{"formula": "ScCuHSeSO9", "sg": "No. 1", "case": "at a temperature of 300 K", "xc": "ML-r2SCAN", "κph with boundary scattering for 100 nm grains [W/m·K]": 1.65}